Output of a DFT surrogate for real and hypothetical materials (not simulated directly):

Calculations on CsBeHgCl<sub>6</sub> (#5) with ML-r²SCAN+U+rVV10 yield a CBM effective mass of 13.5 m_e.

Calculations on BaNa2Mg2AuCl13 (Pc) with ML-r²SCAN+rVV10 yield a CBM effective mass of 6.0 m_e.

With ML-r²SCAN+rVV10, we obtain for RbZnScCl<sub>6</sub> (#163) a CBM effective mass of 11.5 m_e.

With ML-r²SCAN, we obtain for LiSnScS4 (I-4) a CBM effective mass of 1.64 m_e.

With ML-r²SCAN+rVV10, we obtain for Ba<sub>8</sub>Sb<sub>5</sub>Cl (#82) a CBM effective mass of 0.61 m_e.

Calculations on KZnVO<sub>4</sub> (#82) with ML-r²SCAN yield a CBM effective mass of 4.4 m_e.

With ML-r²SCAN, we obtain for Li<sub>3</sub>Al(GaO<sub>3</sub>)<sub>2</sub> (#2) a CBM effective mass of 0.45 m_e.

With ML-r²SCAN, we obtain for RuO(SO<sub>4</sub>) (#15) a CBM effective mass of 0.93 m_e.

With ML-r²SCAN+rVV10, we obtain for C9H8MnN4O3 (P-1) a CBM effective mass of 5.7 m_e.

Calculations on Rb<sub>3</sub>CoF<sub>6</sub> (#2) with ML-r²SCAN yield a CBM effective mass of 48 m_e.

Calculations on TlLa<sub>2</sub>IO<sub>8</sub> (#12) with ML-r²SCAN yield a CBM effective mass of 0.63 m_e.

With ML-r²SCAN, we obtain for AgSn2(PO4)3 (R-3c) a CBM effective mass of 0.44 m_e.

Calculations on K<sub>2</sub>CeScS<sub>4</sub> (#10) with ML-r²SCAN+rVV10 yield a CBM effective mass of 0.83 m_e.

Calculations on CaMg2F6 (C2/m) with ML-r²SCAN yield a CBM effective mass of 0.58 m_e.

Calculations on Sr2GeO4 (P21/c) with ML-HSE06 with spin-orbit coupling where it matters, over all directions yield a CBM effective mass of 0.42 m_e.

With ML-r²SCAN+rVV10, we obtain for Cs<sub>3</sub>K<sub>5</sub>MgHg<sub>2</sub>Cl<sub>14</sub> (#1) a CBM effective mass of 0.98 m_e.